Surrogate-model predictions

According to estimated r2SCAN+rVV10, a Cu3Au(111) coating on B-ended TiB2(0001) (remark: this method has passed no lab check, and failed one on pairs that react) has a separation work of 3.63 J/m^2. According to estimated r2SCAN+rVV10, P-3m1 Sc2C(0001) on Fm-3m Co(111) has an ideal work of separation (W_sep) of 3.58 J/m^2.